# Machine-learning estimates for known or invented materials

We ran ML-r2SCAN on LaFe₉Ni₃ (space group C2/m, monoclinic) and found that its resistivity times mean free path is 16 ×10⁻¹⁶ Ω m².
We ran ML-r2SCAN on Zr₃Mn₂Ga₆ (space group Pnma, orthorhombic) and found that its rms Fermi velocity is 1.9 ×10⁵ m/s.
When Al6Zn3CoCu2 (space group P2/m) is calculated with ML-r2SCAN, the elastic constant (C33) is 192 GPa.
We ran ML-r2SCAN on Ca₂Al₂V₃CrAs₃Pd₄ (space group P4mm, tetragonal) and found that its interband ε2 (2 eV) is 17.
We ran ML-r2SCAN+rVV10 on AcSrIrGa (space group R3m, rhombohedral) and found that its hydrostatic bulk modulus is 32 GPa.
We ran ML-r2SCAN on TiCuSiAs₄ (space group P6₃mc, hexagonal) and found that its reflectance (450 nm) is 48 %.
When Sc₂GeAs (space group Cmcm, orthorhombic) is calculated with ML-r2SCAN, the permittivity at 633 nm (ε1) is 10.
When MgTl₂S₄ (space group I4̄2m, tetragonal) is calculated with ML-r2SCAN+rVV10, the elastic constant (C33) is 44 GPa.
When In₄Ga₂NiSb₂Au₃S₃ (space group C2/c, monoclinic) is calculated with ML-r2SCAN+rVV10, the Young's modulus is 72 GPa.
We ran ML-r2SCAN on ScMg₄Al (space group C2/m, monoclinic) and found that its lowest plasmon is 12 eV.
We ran ML-r2SCAN on GaZrSbO6 (space group P42nm) and found that its Debye temperature of the mean phonon frequency is 735 K.
We ran ML-r2SCAN on SrNbPO₆ (space group Cm, monoclinic) and found that its cohesive energy is 6.1 eV/atom.
We ran ML-r2SCAN+U shifted to the HSE06 gap on NiIn₂TiO₆ (space group R3, rhombohedral) and found that its refractive index at 589 nm (across c) is 2.2.
When ScCo2Ge (space group P4/mmm) is calculated with ML-r2SCAN, the interband ε2 (3 eV) is 17.
We ran ML-r2SCAN+rVV10 on Mg(O₂)₂F₂ (space group Pca2₁, orthorhombic) and found that its mean phonon frequency is 368 cm-1.
We ran ML-HSE06 on YScO₂S (space group P4mm, tetragonal) and found that its electronic polarisability is 11 Å³ per formula unit.